Machine-learning estimates, not calculations

formula & method & remark & W_sep [J m⁻²] \\
\hline
Cu2GeTe3(101) (Imm2)/CsICl2(01-12) (R-3m) interface & ML-predicted r2SCAN+rVV10 & this method failed a lab check: work of separation & 0.32 \\
V2GaC(0001) (P6_3/mmc)/SrCO3(100) (Pnma) interface & ML-predicted r2SCAN+rVV10 & this method failed a lab check: work of separation & 1.53 \\